Surrogate-model predictions

monoclinic HfO2 (space group P21/c), one Y atom in place of a host Hf atom adjacent to S on the O sublattice by ML-HSE06 => reaction energy gain for S_O(0) + Y_Hf(-1) → S_O–Y_Hf(-1) 0.21 eV